These calculated values have been blurred a little, so none is exact.

For the work of adhesion W_adh for rigid separation of the zirconium ditelluride–bismuth oxyiodide monolayer interface, approximate r²SCAN+rVV10 yields about 0.18 J/m².
For a vacancy of O next to a vacancy of Ti in tetragonal SrTiO3 (I4/mcm) (remark: sensitive to the host's soft mode; the perfect host can distort, which the reference lacks; the host may rearrange around v_O–v_Ti(0); the host may rearrange around v_Ti(0); v_Ti can rearrange into a lower defect), the binding energy (positive means attraction) for neutral pair from neutral constituents expected from approximate HSE is about 5.15 eV.
For a system consisting of Mg_Al, Mg_Ga or Mg_In at the In0.5Al0.5As/In0.5Ga0.5As(001) interface (1.44×10¹⁴ per cm²), the approximate r²SCAN substitutional impurity energy on the gallium site in the bulk region of In0.5Ga0.5As, referenced to the principal interface site is about -0.05 eV.
According to approximate r²SCAN+rVV10, the work of adhesion W_adh for rigid separation for monolayer Bi2Te3 on Pt(110) (remark: the sheet didn't stay whole) equals about 3.78 J/m².
